Compound & Space group & System & Theory & Remark & Result \\
\hline
hexagonal LiPd(10$\bar{1}$1) on top of monoclinic Zn$_2$V$_2$O$_7$(021) & - & - & ML-r2SCAN+rVV10 with HSE06 band edges & this method failed a lab check & Φ$_{Bn}$ 0.3 eV \\
PbSnO$_3$/LaSc$_x$Lu$_{1-x}$O$_3$ (x = 0.75) on BaTiO$_3$(001) & - & - & an ML model of a dielectric-dependent hybrid+SOC & this method failed a lab check & ΔE$_v$ (PbSnO$_3$ relative to LaSc$_{0.75}$Lu$_{0.25}$O$_3$) 0.2 eV \\
58.7ZnO-32.6GeO$_2$-4.9P$_2$O$_5$-3.8In$_2$O$_3$ glass (mol%) & - & - & ML-r2SCAN with HSE06's shift & a learned potential made the glass; this method failed a lab check & estimated Tauc gap 3.3 eV \\
Al3 B1 P4 & P$\bar{4}$3m & (100) surface plane & ML-DFT (r2SCAN) & - & surface energy 1.3 J m⁻² \\
In$_x$Ga$_{1-x}$P (x = 0.5)/Al$_x$Ga$_{1-x}$As (x = 0.375) on InP(001) & - & - & ML-HSE06+SOC & this method failed a lab check & ΔE$_c$ (Al$_{0.375}$Ga$_{0.625}$As relative to In$_{0.5}$Ga$_{0.5}$P) 0.1 eV \\
Na$_2$GeO$_2$(OH)$_2$·5H$_2$O & P2$_1$ & - & ML-r2SCAN+rVV10 & - & conduction-band effective mass 0.5 m₀ \\
Ca$_x$Pb$_{1-x}$TiO$_3$ (x = 0.5)/KNbO$_3$ on PrScO$_3$(001) & - & - & an ML model of a dielectric-dependent hybrid+SOC & this method failed a lab check & ΔE$_c$ (KNbO$_3$ relative to Ca$_{0.5}$Pb$_{0.5}$TiO$_3$) -0.5 eV \\
Mo2 Sc1 Si2 & I4/mmm & - & ML-DFT (r2SCAN) & without LO-TO splitting & maximum zone-center phonon frequency (no LO-TO splitting) 441 cm⁻¹ \\
Si$_{24}$S$_{50}$Te$_{26}$ glass & - & - & an ML model of a learned potential & - & density 2.8 g/cc \\
As2 Ca1 Fe2 & R$\bar{3}$ & - & ML-DFT (r2SCAN) & without LO-TO splitting & maximum zone-center phonon frequency (no LO-TO splitting) 269 cm⁻¹ \\
La3 O3 Te1 & R$\bar{3}$ & - & ML-DFT (r2SCAN) & - & ε$_{inf}$ 8 \\
Ge1 Te6 Y2 Zr1 & Cm & (51$\bar{1}$) surface plane & ML-r2SCAN+rVV10 & - & surface energy 0.4 J m⁻² \\
ordered Cd$_{0.5}$Zn$_{0.5}$S & Pmmm & (103) surface plane, from the bulk band edges & ML-r2SCAN+rVV10 & - & VBM depth below vacuum 6.1 eV \\
Ca$_{16}$S$_{84}$ glass & - & - & ML-r2SCAN+D3 & a learned potential made the glass & formation energy E$_f$ -0.4 eV atom⁻¹ \\
Ag1 Cu1 F6 Na2 & Fm$\bar{3}$m & - & ML-r2SCAN+U & - & estimated VBM–CBM gap 0.3 eV \\
trirutile-type Al$_2$TeO$_6$ & - & Ni substituting for Te, optimal growth conditions for forming the defect & ML-r2SCAN with HSE06 band edges & further charges may be stable & formation energy ΔE$_f$ with the Fermi level at the center of the bandgap 4.3 eV \\